Q: What does ML-DFT (r2SCAN) give for TaNb₈Fe₁₂W₃ (space group Immm, no. 71)?
A: The vm is 3.10 km s⁻¹.

Task: estimate the ML-DFT (r2SCAN) result for CsZrGaO₇ (space group C2/m, no. 12).
Answer: vm 2.53 km s⁻¹

Q: What does ML-DFT (r2SCAN) give for La₆WO₁₂ (space group P312, no. 149)?
A: The vm is 3.12 km s⁻¹.

Q: What does ML-DFT (r2SCAN) give for Gd₂Ru₃Al (space group R3̄m, no. 166)?
A: The vm is 2.27 km s⁻¹.

Task: estimate the ML-DFT (r2SCAN) result for Co₆TaTm₂ (space group C2/m, no. 12).
Answer: vm 2.26 km s⁻¹

Task: estimate the ML-DFT (r2SCAN) result for RhCuAuSn (space group Pmmm, no. 47).
Answer: vm 2.08 km s⁻¹

Q: What does ML-r²SCAN+rVV10 give for Sc(IO₃)₃ (space group R3̄, no. 148)?
A: The vm is 2.40 km s⁻¹.

Q: What does ML-DFT (r2SCAN) give for Cu₃Se (space group I4̄3d, no. 220)?
A: The vm is 2.14 km s⁻¹.

Q: What does ML-DFT (r2SCAN) give for Sr₂MgGa₃ (space group Cm, no. 8)?
A: The vm is 2.87 km s⁻¹.

Task: estimate the ML-DFT (r2SCAN) result for Al₇Si₂P₇ (space group R3m, no. 160).
Answer: vm 5.14 km s⁻¹

Q: What does ML-DFT (r2SCAN) give for Eu₆Ga₁₀Fe₅Si₅ (space group C2/m, no. 12)?
A: The vm is 2.96 km s⁻¹.

Task: estimate the ML-DFT (r2SCAN) result for AuPt₄ (space group Pmmm, no. 47).
Answer: vm 1.66 km s⁻¹

Q: What does ML-r²SCAN+U give for Li₁₂W₅O₁₇ (space group C2/m, no. 12)?
A: The vm is 3.61 km s⁻¹.

Task: estimate the ML-DFT (r2SCAN) result for BaPd2P3 (space group P21/c).
Answer: vm 2.50 km s⁻¹

Task: estimate the ML-r²SCAN+U result for WV₂O₆ (space group P3̄1m, no. 162).
Answer: vm 4.71 km s⁻¹

Q: What does ML-DFT (r2SCAN) give for Ca₅Ti₅Tl₂Te₈Mo₈ (space group P2₁/m, no. 11)?
A: The vm is 2.40 km s⁻¹.

Task: estimate the ML-DFT (r2SCAN) result for Ge₂Ag₂Ga (space group C2/c, no. 15).
Answer: vm 1.91 km s⁻¹

Task: estimate the ML-DFT (r2SCAN) result for TaCuAu (space group P-6m2).
Answer: vm 2.52 km s⁻¹

Task: estimate the ML-DFT (r2SCAN) result for Sr3Al6Sn2S14O2 (space group P63).
Answer: vm 2.96 km s⁻¹

Task: estimate the ML-r²SCAN+rVV10 result for Y₆SbAs₂Te₃ (space group C2/m, no. 12).
Answer: vm 3.01 km s⁻¹

Q: What does ML-r²SCAN+rVV10 give for Sc₆Cr₄Ag₅F₆₀ (space group P1̄, no. 2)?
A: The vm is 2.40 km s⁻¹.

Task: estimate the ML-DFT (r2SCAN) result for HfCu5Ge (space group P4/mmm).
Answer: vm 2.51 km s⁻¹

Q: What does ML-DFT (r2SCAN) give for Sr₉TlSn₂C₂N (space group Pm3̄m, no. 221)?
A: The vm is 2.95 km s⁻¹.

Task: estimate the ML-DFT (r2SCAN) result for Sr₂V₄In₂GaSn (space group R3̄m, no. 166).
Answer: vm 2.73 km s⁻¹

Q: What does ML-r²SCAN+U give for NiCrSi4O10 (space group P4/ncc)?
A: The vm is 4.14 km s⁻¹.

Q: What does ML-DFT (r2SCAN) give for La₂PtCuGe₄ (space group Amm2, no. 38)?
A: The vm is 2.66 km s⁻¹.

Q: What does ML-DFT (r2SCAN) give for CoPdTe₆ (space group R3̄, no. 148)?
A: The vm is 2.13 km s⁻¹.

Q: What does ML-r²SCAN+rVV10 give for ordered Mg₀.₂Cd₀.₈S (space group R3m, no. 160)?
A: The vm is 2.24 km s⁻¹.

Q: What does ML-r²SCAN+rVV10 give for SrLa₂Si₂O₈ (space group R3̄m, no. 166)?
A: The vm is 3.66 km s⁻¹.

Task: estimate the ML-DFT (r2SCAN) result for RbTa₂S₄ (space group Pmmn, no. 59).
Answer: vm 2.43 km s⁻¹

Task: estimate the ML-r²SCAN+U result for NaMo₃O₄(PO₄)₃ (space group P1̄, no. 2).
Answer: vm 3.33 km s⁻¹

Q: What does ML-DFT (r2SCAN) give for Ta₃V₃As₂C₃ (space group I4mm, no. 107)?
A: The vm is 3.67 km s⁻¹.